Output of a DFT surrogate (not calculations):

ML-HSE06 + SOC predicts that In0.5625Ga0.4375As/In0.1875Al0.8125As on In0.375Al0.625As(001) (remark: this method failed a lab check) has an electron barrier from the first layer into the second of 0.77 eV.

ML-r²SCAN with HSE06 band edges gives O on N's site in Al5C3N in P63mc (remark: further charges may be stable) a transition level above valence band (0/-1) of 1.82 eV.

ML-r2SCAN meta-GGA gives PrO(NO3) in P-62c a bulk modulus of 84 GPa.

ML-r²SCAN with HSE06's shift gives amorphous Si87Mg13 oxynitride with 69% N (remark: a learned potential made the glass; this method failed a lab check) a predicted Tauc gap of 4.88 eV.

ML-r²SCAN+rVV10 gives silver(100)/molybdenum diselenide monolayer a unrelaxed work of separation of 0.75 J/m².

ML-r²SCAN, quasi-harmonic to first order gives Cu2NbIn in Fm-3m a mean linear thermal expansion at 300 K by r2SCAN of 13.0 10⁻⁶/K.

ML-r²SCAN with HSE06 band edges predicts that a N-for-Be substitution in ordered BeGe0.5Sn0.5As2 in I-4, tetragonal (remark: further charges may be stable) has a transition level above valence band (0/-1) of 0.64 eV.

ML-r2SCAN meta-GGA predicts that B5Sb11O24 in P1, triclinic has an electronic permittivity of 4.13.